Surrogate-model predictions

Pnma SrNbO₃(010) covered by I4/mcm W₂B(101) by ML-predicted r²SCAN+rVV10 -> work per unit area to separate the interface into two free surfaces 3.5 J/m²
Fd3̄m Lu₂Sn₂O₇(110) covered by Pm3̄m TmTl(110) by ML-predicted r²SCAN+rVV10 (remark: this method failed a lab check: work of separation) -> work per unit area to separate the interface into two free surfaces 2.8 J/m²
Pbca PdSe₂(001) covered by P2₁/c NdSe₂(100) by ML-predicted r²SCAN+rVV10 -> work per unit area to separate the interface into two free surfaces 0.6 J/m²
P6/mmm YSi₂(101̄1) covered by Pm3̄m NbO(100) by ML-predicted r²SCAN+rVV10 -> work per unit area to separate the interface into two free surfaces 2.4 J/m²